# Predictions of a model fitted to DFT for known or invented materials (not first-principles results)

## cubic Ca2HoIrO6 [Fm-3m, cubic]
ML-r2SCAN results
DFT+SOC formation energy: -2.57 eV per atom